ML estimates for materials that may not exist (not first-principles results).

Formula & Space group & Case & Functional & Remark & Result \\
\hline
Sr11Sc2Si10 & C2/m & Sc and Sr on each other's sites, charge: 0 & ML-DFT (r2SCAN) & - & formation energy of a pair of neighbouring anti-site defects 0.92 eV \\
amorphous Si10Ga11Se70S9 & - & - & ML-r2SCAN+D3 & a learned potential made the glass & energy of formation -0.24 eV per atom \\
β-SnB$_4$O$_7$ & - & - & an ML model of a calculation of effective masses (r2SCAN on HSE06's structure, without spin-orbit coupling) & - & direction-averaged hole mass 1.64 m0 \\
Sr$_6$Ta$_2$Ti$_6$Zn$_6$Au & Amm2 & - & ML-DFT (r2SCAN) & - & bulk modulus K 46.6 GPa \\
SrTh2PN5 & I4/mcm & - & ML-DFT (r2SCAN) & - & estimated band gap E$_g$ 1.77 eV \\
IrSn on top of Ge(111) & - & - & ML-r2SCAN with HSE06 band edges & this method failed a lab check & φ$_{Bn}$ 0.70 eV \\
V2Te3RuRh2 & P-1 & - & ML-DFT (r2SCAN) & without LO-TO splitting & ω$_{max}$(Γ) 276 1/cm \\
ErSi on top of AlN(0001) & - & - & ML-DFT (r2SCAN) & - & interfacial energy 1.83 J/m2 \\